{"compound": "Sr5Al2In", "space_group": "I4/mcm", "method": "ML-r2SCAN", "E_form [eV/atom]": -0.28}
{"compound": "La4TiPt", "space_group": "P21/m", "method": "ML-r2SCAN", "E_form [eV/atom]": -0.34}
{"compound": "Ca2LaOsO6", "space_group": "Pc", "method": "ML-r2SCAN+rVV10", "E_form [eV/atom]": -2.80}
{"compound": "CdGe2I6", "space_group": "R-3", "method": "ML-r2SCAN+rVV10", "E_form [eV/atom]": -0.42}